These calculated values have been blurred a little, so none is exact.

Evaluating the Eb (neutral defects, positive if bound) for a complex of a substitutional silicon impurity at the zirconium site and an oxygen vacancy in monoclinic zirconia with approximate hybrid DFT (HSE06) gives 0.77 eV.
We report the approximate hybrid DFT (HSE06) Eb (neutral defects, positive if bound) for a complex of a nitrogen substitutional and a selenium substitutional in silicon-I as about 2.52 eV.
Q: What is the approximate DFT (r2SCAN) lowest energy found relative to the nearest-neighbour configuration for defects 4.77 Å apart in charge state +2 for a complex of a substitutional fluorine impurity at the oxygen site and a substitutional niobium impurity at the hafnium site in monoclinic hafnium oxide (#14)? A: about -0.12 eV.
Modelling the Ru (10-12) GB decorated with S on the dilated substitutional site with approximate LDA (Quantum ESPRESSO, on a learned potential's structure, mesh ang: 32), one finds that the per-defect segregation energy is -0.96 eV.
The Eb (EF at midgap, positive if bound) that approximate hybrid DFT (HSE06) assigns to a complex of a substitutional fluorine impurity at the oxygen site and hydrogen at an interstitial site in bixbyite indium oxide (#206) is -0.4 eV.
In this work, the three-dimensional migration energy for Zr migration by the interstitial mechanism in SiC (F-43m, 3C, charge +4) (remark: In r2SCAN a form with the displaced host atom further from the guest, or the host further rearranged, lies up to 0.5 eV below the lowest compact form) at the approximate hybrid DFT (HSE06) level is about 2.44 eV.
[approximate DFT (r2SCAN)] The interface segregation energy with respect to a bulk-like site in In0.5Al0.5As for substitutional Mg on the Al or In site at the In0.5Al0.5As/InP(001) heterointerface (1.43×10¹⁴ atoms/cm²) is 0.01 eV.
Estimated three-dimensional migration energy for V(P)-mediated N(P) diffusion in gallium phosphide (#216, zinc-blende, q=-1) (approximate DFT (r2SCAN)): about 2.33 eV.
We report the approximate DFT (r2SCAN) ΔEm for migration in the (0 0 1) plane for C(i) diffusion in boron nitride (#194, hexagonal, q=-2) as about 1.01 eV.
